Rough figures, taken from calculations and perturbed at random.

The approximate HSE06 hybrid DFT value of the metastable (2-/3-) defect level below the bottom of the conduction band for the lanthanum–barium complex (La(Hf)–Ba(Hf)) in monoclinic HfO2 (P21/c, no. 14) is about 4.33 eV.
With approximate HSE06 hybrid DFT, the metastable (+/0) defect level below the bottom of the conduction band for the tungsten–magnesium complex (W(Hf)–Mg(Hf)) in monoclinic HfO2 is 4.9 eV.
Our approximate HSE06 hybrid DFT estimate of the metastable (-/2-) defect level below the bottom of the conduction band for Y on Hf's site next to interstitial H in HfO2 (Pca21) is 3.23 eV.
For the sulfur–sodium complex (S(O)–Na(Zn)) in ZnO (remark: Na_Zn–S_O(+5) can rearrange into a lower defect; the host may rearrange around Na_Zn–S_O(+5); Na_Zn–S_O(+5) may not be converged), the metastable (5+/4+) defect level below the bottom of the conduction band expected from approximate HSE06 hybrid DFT is 1.83 eV.
For Sb on Sn's site next to a vacancy of Sn in rutile SnO2 (P42/mnm) (remark: the host may rearrange around Sb_Sn–v_Sn(0); Sb_Sn–v_Sn can rearrange into a lower defect), the approximate HSE06 hybrid DFT metastable (0/-) defect level below the bottom of the conduction band is about 0.6 eV.
Evaluating the metastable (0/-) defect level below the bottom of the conduction band for the hydrogen–vacancy complex (H(i)–V(Zn)) in cubic ZnS with approximate HSE06 hybrid DFT gives about 2.4 eV.
The approximate HSE06 hybrid DFT data give the metastable (-/2-) defect level below the bottom of the conduction band for the scandium–aluminum complex (Sc(Hf)–Al(Hf)) in ordered Hf0.5Zr0.5O2 (Pc, no. 7, chemically ordered alloy) as about 4.03 eV.
Result for the vacancy–carbon complex (V(Al)–C(Al)) in sapphire (Al2O3) (remark: C_Al–v_Al(-5) may not be converged), approximate HSE06 hybrid DFT level, metastable (5-/6-) defect level below the bottom of the conduction band: about 1.4 eV.
The table lists the approximate HSE06 hybrid DFT metastable (0/-) defect level below the bottom of the conduction band for the magnesium–carbon complex (Mg(B)–C(B)) in c-BN as about 0.39 eV.
Result for the carbon–carbon complex (C(N)–C(N)) in sinoite (Si2N2O), approximate HSE06 hybrid DFT level, metastable (2+/+) defect level below the bottom of the conduction band: 5.70 eV.
The approximate HSE06 hybrid DFT result for the metastable (5+/4+) defect level below the bottom of the conduction band of the zirconium–sulfur complex (Zr(Hf)–S(O)) in monoclinic HfO2 (P21/c, no. 14) is 5.41 eV.
Within the approximate HSE06 hybrid DFT approximation, the metastable (-/2-) defect level below the bottom of the conduction band for phosphorus substituting for silicon (P(Si)) in sinoite (Si2N2O) takes the value -0.14 eV.
The metastable (+/0) defect level below the bottom of the conduction band that approximate HSE06 hybrid DFT assigns to the vacancy–boron complex (V(N)–B(Si)) in β-Si3N4 is 5.13 eV.
[approximate HSE06 hybrid DFT] The metastable (5+/4+) defect level below the bottom of the conduction band for the zinc–sulfur complex (Zn(Ga)–S(O)) in monoclinic Ga2O3 (remark: S_O–Zn_Ga(+5) can rearrange into a lower defect; S_O–Zn_Ga(+5) has rearranged away from the named sites; S_O–Zn_Ga(+5) may not be converged; the host may rearrange around S_O–Zn_Ga(+5)) is 1.8 eV.
In this work, the metastable (2+/+) defect level below the bottom of the conduction band for the vacancy–boron complex (V(N)–B(Ga)) in GaN at the approximate HSE06 hybrid DFT level is 2.4 eV.
According to approximate HSE06 hybrid DFT, the metastable (0/-) defect level below the bottom of the conduction band for barium substituting for zirconium (Ba(Zr)) in monoclinic ZrO2 (remark: the host may rearrange around Ba_Zr(0)) equals 3.41 eV.
Note on the sulfur–indium complex (S(O)–In(Ga)) in monoclinic Ga2O3: metastable (3+/2+) defect level below the bottom of the conduction band with approximate HSE06 hybrid DFT is about 3.70 eV.
